crystal & space group & functional & hydrostatic bulk modulus [GPa] \\
\hline
V$_2$ThCaO$_8$ & I$\bar{4}$m2, no. 119 & ML-DFT-r2SCAN & 122 \\
Ni$_6$CrAl$_9$Ta$_{13}$ & R$\bar{3}$, no. 148 & ML-DFT-r2SCAN & 185 \\
CaGa2As2O7 & R32 & ML-DFT-r2SCAN & 70 \\
CoNi$_2$F$_6$ & R3, no. 146 & ML-r²SCAN+U & 87 \\
CoNb8O9 & Pmmm & ML-DFT-r2SCAN & 247 \\
SrRb$_2$P$_2$O$_7$ & P$\bar{1}$, no. 2 & ML-DFT-r2SCAN & 38 \\
Ga$_6$Zn$_2$Y & P6/mmm, no. 191 & ML-DFT-r2SCAN & 68 \\
Sc2PtCuAl4 & Amm2 & ML-DFT-r2SCAN & 113 \\
Pt$_5$Pd$_6$Mg & Cmmm, no. 65 & ML-DFT-r2SCAN & 207 \\
NiAlGa & Cmcm, no. 63 & ML-DFT-r2SCAN & 127 \\
Hf2GeC & P63/mmc & ML-DFT-r2SCAN & 165 \\
Ba$_2$TiTeAu$_4$S$_8$ & P2/m, no. 10 & ML-r²SCAN+rVV10 & 36 \\
Nb$_3$SrO$_7$N & Cm, no. 8 & ML-DFT-r2SCAN & 122 \\
B$_3$GeN & Cmcm, no. 63 & ML-DFT-r2SCAN & 162 \\
Hf2NiP4 & P-4m2 & ML-DFT-r2SCAN & 146 \\
FeZnSc$_2$ & P4/mmm, no. 123 & ML-DFT-r2SCAN & 75 \\